Task: estimate the ML-r²SCAN+rVV10 with HSE06 band edges result for monolayer α-In2Se3 (tetrahedral In down) on NbC(100) (remark: this method failed a lab check).
Answer: Φ$_{Bn}$ 0.00 eV

Q: What does ML-HSE06 with spin–orbit coupling give for an InAs/In$_{0.5625}$Al$_{0.4375}$As$_{0.125}$P$_{0.875}$ heterostructure on a (001) InP$_{0.5625}$Sb$_{0.4375}$ substrate (remark: this method failed a lab check)?
A: The band offset VBM(InAs) − VBM(In$_{0.5625}$Al$_{0.4375}$As$_{0.125}$P$_{0.875}$) is 0.21 eV.

Q: What does ML-DD-RSH-CAM give for a tantalum interstitial ($\mathrm{Ta_{i}}$) in CaTa$_{2}$O$_{6}$ (calcium tantalum oxide) (P-6m2) (remark: further charges may be stable)?
A: The (0/-) defect level above the top of the valence band is 5.44 eV.

Task: estimate the ML-r²SCAN, quasi-harmonic to first order result for Ti$_{2}$SbMnSi (Pm).
Answer: mean linear thermal expansion coefficient at 300 K from r2SCAN 11.4 10⁻⁶/K